Calculated results with some random noise added

| Formula | System | Method | Remark | 3D migration barrier [eV] |
|---|---|---|---|---|
| bixbyite Sc2O3 | Mg_i diffusion, doubly positive | approximate r²SCAN | 1 of the search's elastic bands or relaxations gave no result, which could hide a lower path | 1.57 |
| corundum Al2O3 | diffusion of the F_O-V_O complex, singly positive | approximate r²SCAN | At the highest saddle the closed shell isn't the lowest electronic state | 4.66 |
| zinc-blende AlAs | Sb_i diffusion, singly negative | approximate r²SCAN | In r2SCAN a form with the displaced host atom further from the guest, or the host further rearranged, lies up to 0.6 eV below the lowest compact form | 1.29 |
| bcc Nb | N_i diffusion | approximate r²SCAN | - | 1.92 |